Learned estimates of DFT results for real and hypothetical materials

- InTa$_{3}$O$_{9}$(001) surface [P2$_{1}$]: ML-DFT-PBEsol ionization energy 7.13 eV